# Predictions of a model fitted to DFT for known or invented materials

| compound | space group | system | functional | remark | energy of defect formation with the Fermi level at the gap centre [eV] |
|---|---|---|---|---|---|
| MgCd3Se4 | P-43m | H interstitial, Δμ at the growth limit of lowest defect ΔHf | ML-r2SCAN+rVV10 with HSE06 band edges | further charges may be stable | 1.56 |